Machine-learning estimates, not calculations

Interstitial Cl next to interstitial K in germanium was studied in estimated HSE06, where its binding energy of the +2 complex equals 0.05 eV.
Within surrogate HSE06, a Li interstitial beside substitutional Na on the Si sublattice in low quartz (SiO2) is found to have a binding energy for all-neutral constituents of 7.71 eV.
Al on Hf's site next to interstitial vanadium (V, which isn't a vacancy) in monoclinic HfO2 (space group P21/c) was studied in surrogate HSE06, where its pairing energy for neutral defects (energy cost of separating the pair) equals 4.22 eV.
Within ML-predicted HSE06, Cu on Al's site next to Sr on Al's site in cubic AlAs is found to have a neutral complex dissociation energy of 0.59 eV.
Within ML-predicted HSE06, the Sc_La-Li_i pair in hexagonal La2O3 (space group P-3m1) is found to have a pair binding energy (Sc_La(-1) + Li_i(+1) → Sc_La–Li_i(0)) of 0.51 eV.
A single Ag atom replacing C adjacent to Mg on the Si sublattice in 4H-SiC was studied in surrogate HSE06, where its binding energy associated with Ag_C(+2) + Mg_Si(0) → Ag_C–Mg_Si(+2) equals 2.75 eV.
Si in place of one Ce atom beside substitutional Lu on the Ce sublattice in ceria (CeO2) (space group Fm-3m) was studied in ML-HSE06, where its binding energy of the pair in charge state -1 equals 0.29 eV.
Interstitial O paired with the Ga_Al substitutional defect at nearest-neighbour distance in wurtzite AlN (space group P63mc) was studied in ML-estimated HSE06, where its binding energy (positive if they attract) (Ga_Al(0) + O_i(-2) → Ga_Al–O_i(-2)) equals 0.05 eV.
Within ML-predicted HSE06, C on Se's site next to Cl on Se's site in bulk 2H-WSe2 is found to have a fixed-charge binding energy for C_Se(0) + Cl_Se(+1) → C_Se–Cl_Se(+1) of 0.15 eV.
Within ML-estimated HSE06, a complex of substitutional beryllium on the gallium sublattice and a molybdenum atom occupying a gallium site in alpha-GaN is found to have a binding energy (positive if they attract) (Be_Ga(-1) + Mo_Ga(+2) → Be_Ga–Mo_Ga(+1)) of 1.01 eV.
A Ge atom occupying an Al site next to a Mo_Al substitution in α-Al2O3 was studied in surrogate HSE06, where its binding energy (positive if they attract) (Ge_Al(-1) + Mo_Al(-1) → Ge_Al–Mo_Al(-2)) equals 0.15 eV.
Within surrogate HSE06, Ge replacing a Mg atom paired with an extra, interstitial H atom in rock-salt MgO is found to have a complex binding energy, Ge_Mg(0) + H_i(+1) → Ge_Mg–H_i(+1) of 1.34 eV.
Within ML-HSE06, the nearest-neighbour configuration of the Sn_In substitutional defect and the Li_In substitutional defect in cubic In2O3 is found to have a binding energy of the neutral pair of 2.17 eV.
The first-neighbour pair formed by As on the Si sublattice and Cd on the Si sublattice in diamond cubic Si (space group Fd-3m) was studied in ML-estimated HSE06, where its binding energy (positive if they attract) (As_Si(+1) + Cd_Si(-2) → As_Si–Cd_Si(-1)) equals 1.36 eV.
Within ML-predicted HSE06, an O_Te substitution next to a V_Zn vacancy in zinc-blende ZnTe is found to have a reaction energy gain for O_Te(0) + v_Zn(-2) → O_Te–v_Zn(-2) of 0.38 eV.
Within surrogate HSE06, Si on Ga's site next to Ta on Ga's site in beta-Ga2O3 (space group C2/m) is found to have a Fermi-level-dependent binding energy at the host's own trapped hole's level of -0.51 eV.
Within ML-HSE06, Ga occupying one Sn site adjacent to C at an interstitial site in rutile SnO2 is found to have a complex binding energy with E_F at the valence band's top of 1.89 eV.
Ag in place of one Ga atom paired with Cl replacing an As atom in zinc-blende GaAs (space group F-43m) was studied in ML-predicted HSE06, where its charge-conserving binding energy for Ag_Ga(-1) + Cl_As(+2) → Ag_Ga–Cl_As(+1) equals 1.36 eV.
A nearest-neighbor pair of tin at a zirconium site and fluorine replacing an oxygen atom in monoclinic ZrO2 was studied in estimated HSE06, where its binding energy in the neutral charge state equals 1.07 eV.
Within surrogate HSE06, a nearest-neighbor pair of Zr on the B site and a Si_As substitution in zinc-blende BAs is found to have a neutral-state association energy of 2.4 eV.
As occupying one Zn site directly beside substitutional C on the Zn site in cubic ZnS was studied in ML-HSE06, where its pair binding energy for a Fermi level at the conduction band's bottom equals 0.15 eV.
Within ML-HSE06, Nb occupying one Ga site with a vacancy on the Ga sublattice as its nearest neighbour in 3C-GaP is found to have a binding energy (positive if they attract) (Fermi level at mid-gap) of 1.59 eV.
Within ML-predicted HSE06, Zr on the Zn site beside a B atom occupying a Zn site in wurtzite ZnO is found to have a fixed-charge binding energy (q = +3) of -0.61 eV.
The Lu_Ga-Na_Ga complex in InGaZnO4 (space group P2/m) (an ordered alloy) was studied in surrogate HSE06, where its complex binding energy with E_F at mid-gap equals 0.08 eV.